Crystal & Symmetry & Theory & Result \\
\hline
rhombohedral FeO6Y3 & R-3, No. 148 & ML-r2SCAN+U and HSE06 & electronic permittivity 3.91 \\
triclinic CsGa3Hg4In2S6Se6 & P1, No. 1 & ML-HSE06 & electronic permittivity 6.02 \\
orthorhombic GeMgSr & Pnma, No. 62 & ML-r²SCAN & electronic permittivity 17.0 \\
orthorhombic BH4N & Amm2, No. 38 & ML-HSE06 & electronic permittivity 2.44 \\
Ca2BO3F & Pna21 & ML-r²SCAN & electronic permittivity 2.71 \\
Co5O8 & C2/m & ML-HSE06 & electronic permittivity 6.97 \\
monoclinic AcCeCs2S4 & P2/m, No. 10 & ML-r2SCAN and r2SCAN+rVV10 & electronic permittivity 4.29 \\
orthorhombic C18H14N2O & Pmna, No. 53 & ML-r²SCAN & electronic permittivity by r2SCAN 3.05 \\
tetragonal CoGaO6Te & P42nm, No. 102 & ML-HSE06 & electronic permittivity 4.73 \\
trigonal AsGeO8PtTl & P312, No. 149 & ML-r²SCAN & electronic permittivity by r2SCAN 5.81 \\
KLi6SbO6 & R-3m & ML-r2SCAN and HSE06 & electronic permittivity 2.89 \\
orthorhombic Mo3O12Sc2 & Pbcn, No. 60 & ML-HSE06 & electronic permittivity 3.05 \\